Predictions of a model fitted to DFT (not simulated directly).

ML-HSE06 hybrid DFT run on Bi1 Br1 Cd1 Te2 [No. 12] finished: high-frequency relative permittivity = 10.1
ML-r2SCAN+rVV10 run on Cs2SrMgSb2 [P-4m2] finished: CBM effective mass = 0.251 m₀
ML-r2SCAN meta-GGA run on Ni3Ge/diamond(111) interface finished: interfacial energy γ = 3.40 J/m2
ML-r2SCAN+U+rVV10 run on Cu5 H3 O10 S1 V4 [No. 11] finished: formation energy per atom = -1.44 eV atom⁻¹